Values estimated by a neural network for possibly hypothetical materials:

Task: estimate the ML-r²SCAN+rVV10 result for amorphous 59.9SiO₂–27.1CaO–13Al₂O₃ (mol%) (remark: a learned potential made the glass).
Answer: dens. 2.64 g/cm3